Machine-learning estimates for known or invented materials (not simulated directly)

Ir7Ni6Co14La9 (Pm, #6) was studied in ML-r2SCAN, where its ρ_0λ product equals 36.3 ×10⁻¹⁶ Ω m².

Pnma NiSi(111) on P21/c Ba2Bi2O5(100) was studied in ML-r²SCAN+rVV10, where its shortest nearest-neighbour distance across the interface equals 1.64 Å.

NiU2Mg17Ba4O28 (I4/m, #87) was studied in ML-r²SCAN shifted to the HSE06 gap, where its real part of the refractive index for E ∥ c at 589 nm equals 1.87.

Within ML-r²SCAN+rVV10, BiCaS2Cl (Cmc2_1, #36) is found to have a valence-band density-of-states effective mass of 1.82 m_0.